Machine-learning estimates (not first-principles results):

With ML-r2SCAN, we obtain for amorphous Zr58Hf25B17 oxide (remark: a learned potential made the glass) an εs of 20.
Calculations on (TiO2)0.5(SiO2)0.41(BaO)0.09 glass with ML-r2SCAN (remark: a learned potential made the glass) yield an εs of 12.